Estimates, from a fitted model

# ML-estimated linear thermal expansion coefficient [×10⁻⁶ K⁻¹]
Sr2As 18.7
La4Pt3O12 9.4
PrCO3F 15.5
Mg2ReO4OH 10.4
RhSi2 8.7
Sn0.8Ge0.2O2N0.0042 5.0
La0.19Gd0.81 11.0
Mo0.95Ru0.05 5.7
HCr(SiO3)2 7.3
potassium gallium disulfide (#140) 22.2
Ta0.78V0.22 7.2
Rb2Ni3Ge4P6O27 9.7
Zr3MgO 9.6
Eu2ZnS5 12.3
Ag0.81Mg0.19 20.7
Ba2ZnSe2.85P0.15 15.4
P3Pb2O10 13.8
Mo3Ru2Br24 31.5
Ge5Cu3 15.8
MnSc2 12.7
InGe2B 11.1
Hf2BC0.52N0.48 6.2
Pt0.8Sb0.2 10.3
Al0.9Zn0.1 (#225) 20.9